Estimates, from a fitted model

# ML-estimated Young's modulus [gigapascals]; ML-estimated modulus of compression [GPa]; ML-estimated thermal conductivity [W/(m K)]; ML-estimated formation enthalpy [eV/atom]
InZr2Ni2Sb: 165 120 6.1 -0.73
Ba0.576Pb1.344Nd0.04Ce0.04MgGe2O7: 96 75 1.4 -2.17
I2O7: 58 28 5.6 -0.14
Zr4TiGeAs4: 188 130 5.3 -1.17
Zr0.9Pt0.1O2: 234 200 4.4 -3.48
Ti0.91W0.09C: 477 250 31 -0.93
Cr2RuIO8: 186 150 4.8 -1.52
Ta0.58V0.42C: 502 320 26 -0.67
TbSbPt: 134 110 3.0 -1.28
BaCa3Si2: 54 37 1.5 -0.52
ZnH4C4Cl10: 11.9 9 1.2 -0.57
GeSb2Zn: 72 57 7.4 -0.08
Hf4InN3: 269 210 11 -1.53
Sr0.02Ca0.98: 19.5 18 140 -0.04
Lu0.96Yb0.04: 68 47 13 -0.10
Li3Ba4Ge20: 59 45 9 -0.33
AgPrEuH2O2: 89 67 2.1 -1.88
HfP2O7 (hafnium diphosphate): 138 100 6.8 -2.98
Ti0.96V0.04C: 457 240 37 -0.96
La0.65Ho2.35NbO7: 194 140 0.9 -3.65
Co3.51Ge0.49C0.95: 209 230 5.3 -0.02
Al3Co2: 224 150 29 -0.47
GdZrCd3Ru: 113 90 15 -0.34
ZrBr2 (zirconium(II) bromide): 51 33 4.4 -1.54
HfZnSb2Rh2: 133 130 6.1 -0.67
AgMo8: 252 240 24 0.14
Ti3Si0.16Ge0.84C2: 318 180 35 -0.91
BaSm2Al2O7: 239 160 3.2 -3.63
Tm0.846Nd0.054Fe6Sn6: 155 110 6.7 -0.14
CNi: 240 220 33 0.16
Al8Co5: 221 150 24 -0.46
tetragonal Zr0.59Y0.41O1.971 (P42/nmc, no. 137): 228 170 2.8 -3.82